Neural-network predictions for real and hypothetical materials (not first-principles results)

When ZnMgGeSe<sub>4</sub> in Cm (temperature: 300) is calculated with ML-r²SCAN, the isotropic average of the lattice thermal conductivity tensor at 300 K without isotopic disorder (phonon Boltzmann equation, r2SCAN meta-GGA) is 5 W/m·K.

We ran ML-r2SCAN+rVV10 on In<sub>2</sub>Sn<sub>3</sub>Cs<sub>2</sub>S<sub>10</sub> in P2<sub>1</sub>/c and found that its CBM effective mass is 0.5 mₑ.

We ran ML-r²SCAN on a dilute V solute in body-centered cubic Tc and found that its impurity solution energy relative to its pure element is -0.9 eV.

We ran ML-r²SCAN on the (100) surface of Dy4MgRh in F-43m and found that its WF is 3.1 eV.